Estimates, from a fitted model

For each compound: ML-estimated work function [eV]; ML-estimated shear modulus G [GPa]; ML-estimated ΔH_f [eV/atom]; ML-estimated Debye characteristic temperature [K]; ML-estimated bulk modulus B [GPa]
TiCo₀.₀₉₈₅B₁.₈₇₁₅ | 4.36 225 -1.0 1069 235
CH₆NGeBr₃ | 4.78 5.2 -0.43 175 10.8
La₁.₈Sr₁.₂Mn₂O₇ | 3.80 71 -3.0 440 134
La₀.₉₄Sr₀.₀₆B₆ | 2.74 124 -0.54 744 171
GePbS₂ | 4.67 17.5 -0.47 192 40.8
KScSe₂ | 4.18 27.2 -1.8 277 44.4
MnP₂ | 4.92 130 -0.46 709 137
Ce₀.₉Pr₀.₁B₅.₈₆ | 2.57 116 -0.55 671 172
Au₅Pt (Pnma) | 5.28 34.1 0.00 178 185
Ag₂Cu | 4.40 34.6 0.04 251 115
Ag₇F₄IO | 5.39 11.0 -0.8 146 55
Sn₀.₇Ge₀.₃S₂ | 5.26 13.9 -0.48 212 20.7
HfS₀.₆Se₁.₄ | 5.36 25.6 -1.6 202 36.9
Fe₀.₁₉Re₀.₈₁ (P6₃/mmc) | 4.99 162 -0.02 387 347
RbBi2Te2Cl3 | 4.83 12.1 -0.9 154 25.5
As₂CsIr₂ (I4/mmm) | 1.45 34.4 -0.52 204 55
Ir0.09Ru0.91 | 5.15 195 0.01 517 321